non-crystalline HfO2-Al2O3-MgO (molar ratio 65.5:14.9:19.5) | ML-r2SCAN+rVV10 (remark: a learned potential made the glass) | formation energy per atom (E_form) -3.5 eV per atom
a-Co84B11Ta5 | ML-r2SCAN (remark: a learned potential made the glass) | formation energy per atom (E_form) 0.1 eV per atom
amorphous Zr60Hf27Ba13 oxide | ML-r2SCAN+rVV10 (remark: a learned potential made the glass) | formation energy per atom (E_form) -3.7 eV per atom
non-crystalline Al0.56Hf0.44O1.19N0.35 | ML-r2SCAN+rVV10 (remark: a learned potential made the glass) | formation energy per atom (E_form) -3.0 eV per atom
amorphous Sb32Se46Te22 | ML-r2SCAN+rVV10 (remark: a learned potential made the glass) | formation energy per atom (E_form) -0.1 eV per atom
non-crystalline Te81Ga13Ba6 | ML-r2SCAN+rVV10 (remark: a learned potential made the glass) | formation energy per atom (E_form) -0.1 eV per atom
a-Fe42B36Co22 | ML-r2SCAN (remark: a learned potential made the glass) | formation energy per atom (E_form) 0.0 eV per atom
non-crystalline Al40Te34Li26 | ML-r2SCAN+rVV10 (remark: a learned potential made the glass) | formation energy per atom (E_form) -0.6 eV per atom
non-crystalline Te45S28Ge27 | ML-r2SCAN+rVV10 (remark: a learned potential made the glass) | formation energy per atom (E_form) -0.1 eV per atom
non-crystalline Hf0.92Sc0.08O0.78N0.78 | ML-r2SCAN+rVV10 (remark: a learned potential made the glass) | formation energy per atom (E_form) -2.7 eV per atom
amorphous S61Hf39 oxide | ML-r2SCAN+rVV10 (remark: a learned potential made the glass) | formation energy per atom (E_form) -2.5 eV per atom
amorphous Si77Co23 oxide | ML-r2SCAN+rVV10 (remark: a learned potential made the glass) | formation energy per atom (E_form) -2.8 eV per atom
non-crystalline WO3-ZrO2-MgO (molar ratio 50:35:15) | ML-r2SCAN+rVV10 (remark: a learned potential made the glass) | formation energy per atom (E_form) -2.8 eV per atom
non-crystalline Hf0.67La0.33O0.94N0.6 | ML-r2SCAN+rVV10 (remark: a learned potential made the glass) | formation energy per atom (E_form) -2.9 eV per atom
non-crystalline SiO2-Bi2O3-TiO2-Nb2O5 (molar ratio 73.7:8.4:14.5:3.4) | ML-r2SCAN+rVV10 (remark: a learned potential made the glass) | formation energy per atom (E_form) -2.8 eV per atom
amorphous Hf37Si34Zr29 oxynitride with 19% N | ML-r2SCAN+rVV10 (remark: a learned potential made the glass) | formation energy per atom (E_form) -3.0 eV per atom
a-Fe71W15Hf14 | ML-r2SCAN (remark: a learned potential made the glass) | formation energy per atom (E_form) 0.2 eV per atom
non-crystalline BaO-Ga2O3-B2O3 (molar ratio 78:16.5:5.5) | ML-r2SCAN+rVV10 (remark: a learned potential made the glass) | formation energy per atom (E_form) -2.7 eV per atom
non-crystalline SiO2-Nb2O5-P2O5-GeO2 (molar ratio 68.3:12.2:9.8:9.8) | ML-r2SCAN+rVV10 (remark: a learned potential made the glass) | formation energy per atom (E_form) -2.7 eV per atom
non-crystalline C0.52H0.48 (1.626 g/cm3) | ML-r2SCAN+rVV10 (remark: a learned potential made the glass) | formation energy per atom (E_form) 0.1 eV per atom
amorphous Mg58Sr42 oxide | ML-r2SCAN+rVV10 (remark: a learned potential made the glass) | formation energy per atom (E_form) -2.9 eV per atom
non-crystalline C54N46 | ML-r2SCAN (remark: a learned potential made the glass) | formation energy per atom (E_form) -0.4 eV per atom
non-crystalline HfO2-doped La2O3 (7.7 mol% HfO2) | ML-r2SCAN+rVV10 (remark: a learned potential made the glass) | formation energy per atom (E_form) -3.7 eV per atom
non-crystalline Y2O3-Ta2O5-TiO2-SiO2 (molar ratio 33.1:28.2:30.6:8.1) | ML-r2SCAN+rVV10 (remark: a learned potential made the glass) | formation energy per atom (E_form) -3.5 eV per atom
a-Ni62P38 | ML-r2SCAN (remark: a learned potential made the glass) | formation energy per atom (E_form) -0.4 eV per atom
non-crystalline HfO2-Sc2O3 (molar ratio 77.3:22.7) | ML-r2SCAN+rVV10 (remark: a learned potential made the glass) | formation energy per atom (E_form) -3.8 eV per atom
non-crystalline ZnO-SnO2-Al2O3 (molar ratio 63.9:31.4:4.7) | ML-r2SCAN+rVV10 (remark: a learned potential made the glass) | formation energy per atom (E_form) -1.8 eV per atom
non-crystalline Ga2O3-SnO2-SiO2-In2O3 (molar ratio 44.9:42.6:10.3:2.2) | ML-r2SCAN+rVV10 (remark: a learned potential made the glass) | formation energy per atom (E_form) -2.0 eV per atom
non-crystalline In0.57Zn0.43O1.285 | ML-r2SCAN+rVV10 (remark: a learned potential made the glass) | formation energy per atom (E_form) -1.7 eV per atom
non-crystalline Ga36Te33Se31 | ML-r2SCAN+rVV10 (remark: a learned potential made the glass) | formation energy per atom (E_form) -0.4 eV per atom
non-crystalline HfO2-La2O3-SiO2 (molar ratio 78.2:11.7:10.1) | ML-r2SCAN+rVV10 (remark: a learned potential made the glass) | formation energy per atom (E_form) -3.7 eV per atom
amorphous Al70Sn30 oxide | ML-r2SCAN+rVV10 (remark: a learned potential made the glass) | formation energy per atom (E_form) -2.7 eV per atom